Formula & Symmetry & System & Theory & Remark & Result \\
\hline
C14H28As2Sb12Zn & P-1, #2 & - & ML-r²SCAN+rVV10 & - & C12 8 GPa \\
Zr2MoCN & Pmma, #51 & - & ML-r²SCAN & - & (ρλ)_max (worst transport axis) 23.9 ×10⁻¹⁶ Ω m² \\
Hf2ScAg & P4/mmm & - & ML-r²SCAN & - & density of states at the Fermi level with spin-orbit coupling 0.87 per eV per atom \\
(010)-oriented cesium tungstate surface & Pnma, #62 & from the bulk band edges & ML-r²SCAN & - & CBM depth below vacuum 1.37 eV \\
ScZrAg2Ga2 & P-6m2 & - & ML-r²SCAN & - & ΔEf with SOC -0.40 eV per atom \\
RaYGe4N7 & P63mc, #186 & - & ML-r²SCAN + spin-orbit coupling & - & conduction-electron spin splitting 0.0 meV \\
Ag2SrVO(PO4)2 & Pnma & - & ML-r²SCAN+U & - & average elastic wave velocity vm 3.13 km s⁻¹ \\
ThCr2Si2-type CeNi2As2 & - & - & ML-r²SCAN & - & d ln μ/d ln V of the magnetic moment μ 0.87 \\
P21/c MoO2(10-1) on P63/mmc Ta2AlC(0001) & - & - & ML-r²SCAN+rVV10 & - & contact potential difference -0.11 eV \\
Hf12N13 & P-1, #2 & - & ML-r²SCAN & - & density of states at the Fermi level 0.220 per eV per atom \\
CaCu2O3 & Cmmm & - & ML-r²SCAN+U+rVV10 & - & net magnetization 0.000 T \\
IrIn2 & Pnma, #62 & - & ML-r²SCAN & - & unscreened Drude ħω_p 4.68 eV \\
PdIr3 & Pm-3m, #221 & - & ML-r²SCAN & - & visible light transmission (VLT) through a 10 nm film 11.0 % \\
ZnPt6Al2 & P4/mmm, #123 & - & ML-r²SCAN & - & real permittivity ε′ at 633 nm -4.1 \\
SrBiO(PO4) & P-1 & - & ML-r²SCAN shifted to the HSE06 gap + spin-orbit coupling & - & 589 nm birefringence 0.076 \\
ZrV4O12 & Pbcn & - & ML-r²SCAN & - & net spin moment 0.000 Bohr magnetons per atom \\
Ca(001)/Ni2B(101) interface & - & - & ML-r²SCAN+rVV10 & this method failed a lab check & θc 0 deg \\
In7S10 & R32, #155 & 300 K & ML-r²SCAN+rVV10 & - & median phonon mean free path for heat conduction 60 nm \\
VRh2 & P63/mmc, #194 & - & ML-r²SCAN & - & percentage of solar radiation absorbed by an opaque slab 32.2 % \\
Ho2Hf2O7 & Fd-3m, #227 & - & ML-r²SCAN & - & conduction-band polaron mass 1.05 m_0 \\
strontium indate & P21/c, #14 & - & ML-r²SCAN & - & predicted smallest direct gap 1.89 eV \\
Sc4GaYN2 & R3m, #160 & - & ML-r²SCAN & - & spectral reflectance R(λ) at 650 nm 45.4 % \\
SrCu(TeO3)2 & C2/c, #15 & - & ML-r²SCAN & - & C33 96 GPa \\
KCu4S3 & P4/mmm, #123 & - & ML-r²SCAN & - & smallest principal Drude plasma energy ħω_p 0.87 eV \\